* crystalline NbTiC₂ in contact with SiO₂: ML-r²SCAN (remark: a learned potential made the glass; this method failed a lab check) effective work function (EWF) 4.04 eV